Output of a DFT surrogate for real and hypothetical materials (not first-principles results).

1. junction between GaAsSb (75% Sb) and SiGe (59.375% Ge), pseudomorphic on Ge(001): ML-HSE06 + spin-orbit coupling (remark: this method failed a lab check) CBO (Si0.40625Ge0.59375 relative to GaAs0.25Sb0.75) -0.3 eV